Surrogate-model predictions

film of LaGa2(0001) on SrPd5(10-10)
functional: surrogate r2SCAN+rVV10
work of separation: 3.81 J/m²

La(111) on ZrO2(111) (baddeleyite structure)
functional: surrogate r2SCAN+rVV10
remark: this method failed a lab check: a work of adhesion's change between two substrates
work of separation: 1.6 J/m²

Pt(111)/TiSi(001)
functional: surrogate r2SCAN+rVV10
remark: this method has passed no lab check, and failed one on pairs that react
work of separation: 4.68 J/m²

film of Pt2Si(112) on Nb2Se(100)
functional: surrogate r2SCAN+rVV10
work of separation: 2.19 J/m²